These calculated values have been blurred a little, so none is exact

Within approximate r2SCAN, Zr on interstitial sites [+4] in Al2O3 [R-3c] (corundum) (remark: 2 of the search's elastic bands or relaxations gave no result, which could hide a lower path) is found to have a migration barrier (in all three dimensions) of 4.83 eV. Na interstitial in charge state +1 in Sc2O3 (bixbyite) was studied in approximate r2SCAN, where its migration barrier (in all three dimensions) equals 1.74 eV. Mn atom at an interstitial site, q = +2 in bulk hexagonal BN (unpaired electrons: 5) was studied in approximate r2SCAN, where its activation energy for migration (within the (0 0 1) plane) equals 0.7 eV. Within approximate HSE06, F_O bound to a nearest-neighbour O vacancy [+3] in ZnO [P63mc] (wurtzite) (remark: The guest and the vacancy have formal charges of one sign, so they may repel, and be kept together only by the definition; The lowest form's or the saddle's largest moves, in the smaller cell and then in HSE06, add up to over 0.8 Å, so HSE06's value is less sure) is found to have a kinetic barrier to long-range diffusion (within the (0 0 1) plane) of 1.27 eV. The Na interstitial [+1] in C [Fd-3m] (diamond-cubic) was studied in approximate HSE06, where its migration enthalpy (in all three dimensions) equals 1.92 eV. Within approximate r2SCAN, Fe interstitial in the +1 charge state in YOF (rhombohedral, unpaired electrons: 3) is found to have an activation energy for migration (within the (0 0 1) plane) of 2.2 eV. Within approximate r2SCAN, carbon migration by the interstitial mechanism in Si2N2O [Cmc21] (orthorhombic, charge 0) (remark: At the highest saddle the closed shell isn't the lowest electronic state) is found to have an activation energy for migration (in all three dimensions) of 3.25 eV. Within approximate r2SCAN, Fe_i with charge +3 in LaAlO3 [R-3c] (rhombohedral, unpaired electrons: 3) is found to have a rate-limiting migration barrier (along [1 2 -1]) of 2.23 eV. Interstitial Be with charge +2 in anatase TiO2 was studied in approximate r2SCAN, where its migration barrier (in all three dimensions) equals 1.02 eV. Within approximate r2SCAN, B_i^+3 in CaF2 [Fm-3m] (fluorite-type) (remark: 1 of the search's elastic bands or relaxations gave no result, which could hide a lower path) is found to have a kinetic barrier to long-range diffusion (in all three dimensions) of 0.76 eV. Within approximate r2SCAN, vacancy-assisted In on Ga sites (with V_Ga) [-3] in GaN (wurtzite) is found to have a migration enthalpy (within the (0 0 1) plane) of 1.67 eV. Na atom at an interstitial site with charge +1 in crystalline InGaZnO4, with Ga and Zn ordered in rows was studied in approximate HSE06, where its migration barrier (along [0 1 0]) equals 0.13 eV.